Surrogate-model predictions for real and hypothetical materials:

With ML-r2SCAN, we obtain for Al4PdAg2 (R-3m, No. 166) a unscreened plasma energy of free electrons of 6.92 eV. Calculations on Ba3O2F (Immm, No. 71) with ML-r2SCAN yield a unscreened plasma energy of free electrons of 3.91 eV. Calculations on Sm2Tc3Si4 (P-1, No. 2) with ML-r2SCAN yield a unscreened plasma energy of free electrons of 1.99 eV. Calculations on Ta2NbRh (P4/mmm) with ML-r2SCAN yield a unscreened plasma energy of free electrons of 5.18 eV. Calculations on Se4BiSb (R-3m, No. 166) with ML-r2SCAN yield a unscreened plasma energy of free electrons of 1.64 eV. Calculations on ZrTa2Ti3W6C12 (I4/mmm, No. 139) with ML-r2SCAN yield a unscreened plasma energy of free electrons of 5.14 eV. With ML-r2SCAN, we obtain for Zr3AlN (Pm-3m) a unscreened plasma energy of free electrons of 3.31 eV. Calculations on SrMgAu2Sn (I-4m2, No. 119) with ML-r2SCAN yield a unscreened plasma energy of free electrons of 5.01 eV. With ML-r2SCAN, we obtain for YPdSn11 (C2/m) a unscreened plasma energy of free electrons of 4.53 eV. With ML-r2SCAN+rVV10, we obtain for PaTa2Se6 (C2/m, No. 12) a unscreened plasma energy of free electrons of 2.43 eV. Calculations on Pt6Cu2B (P-62m, No. 189) with ML-r2SCAN yield a unscreened plasma energy of free electrons of 5.01 eV. Calculations on SrLi6Si2 (P4/mmm) with ML-r2SCAN yield a unscreened plasma energy of free electrons of 2.57 eV. With ML-r2SCAN, we obtain for Ca2AgGe (R-3m, No. 166) a unscreened plasma energy of free electrons of 3.48 eV. Calculations on V4Th5Si (P4/mmm, No. 123) with ML-r2SCAN yield a unscreened plasma energy of free electrons of 2.70 eV. Calculations on HoReZn2 (P4/mmm) with ML-r2SCAN yield a unscreened plasma energy of free electrons of 4.05 eV. With ML-r2SCAN, we obtain for Y3Mg8Mn2Ag4Au6 (P-6c2, No. 188) a unscreened plasma energy of free electrons of 3.68 eV.